Machine-learning estimates for known or invented materials:

[ML-HSE06] Sr6Na12Ba3Rb2K4O18 (P-3m1, trigonal): estimated band-gap energy = 3.7 eV
[ML-r2SCAN] Pd3Zr2Si (P6_3/mmc, hexagonal): shear modulus G = 76 GPa